Estimated by a model fitted to DFT

GaN, Mn_{Ga}-P_{N} associate; surrogate HSE; complex binding energy (E_F = E_v + E_g/2, positive if bound) 0.64 eV
2H-WS2 in P63/mmc, Sc on W's site next to interstitial N; ML-estimated HSE; complex binding energy (Sc_{W}²⁻ + N_{i}⁰ → (Sc_{W}–N_{i})²⁻, positive if bound) 0.5 eV